A fitted model's guesses for possibly hypothetical materials:

Crystal  Space group  Functional  Vibrational Helmholtz free energy at 100 K [meV per atom]
TlOsF6  R-3  ML-DFT (r2SCAN)  40.6
SrMg3(P2O7)2  P21/c  ML-DFT (r2SCAN)  93.3
Pr2O2(SeO4)  Ccce  ML-DFT (r2SCAN)  63.9
BaCdP2O7 (barium cadmium pyrophosphate)  P-1  ML-r2SCAN+U  82.0
InCrS3  Pnma  ML-DFT (r2SCAN)  38.2
LaAgOTe  P4bm  ML-DFT (r2SCAN)  22.1
cubic rubidium hexafluoromanganate(IV)  -  ML-r2SCAN+U+rVV10  44.0
ZnGa2SnAs4  I-42m  ML-r2SCAN+rVV10  26.9
Sc5Si3S  P63/mcm  ML-DFT (r2SCAN)  41.5
Ag3BiO4  P63/mmc  ML-DFT (r2SCAN)  36.6
AlAgSnS4  P21  ML-DFT (r2SCAN)  34.8
Pb2InCl5  I4/mcm  ML-r2SCAN+rVV10  8.8
Ba2CoNbO6  Fm-3m  ML-DFT (r2SCAN)  58.9
Fe3Sc7O13Cl  R3c  ML-r2SCAN+U  62.3
TaV3AgGe2O14  P-3m1  ML-DFT (r2SCAN)  69.3
InGaFeReF9  P4/mmm  ML-r2SCAN+U  40.3
Ba2MgCaTe4  P2/m  ML-r2SCAN+rVV10  9.8
IrBe5  F-43m  ML-DFT (r2SCAN)  83.3
SrCu(CO3)F2  P63/m  ML-DFT (r2SCAN)  77.3
Gd3MnAlS7  P63  ML-DFT (r2SCAN)  34.1
Mg2Ta5C6  R-3m  ML-DFT (r2SCAN)  68.0
RbZnI2  Pnma  ML-DFT (r2SCAN)  0.2
Sr2MnO2F2  I4/mmm  ML-DFT (r2SCAN)  40.8
MgIr3C  Pm-3m  ML-DFT (r2SCAN)  41.5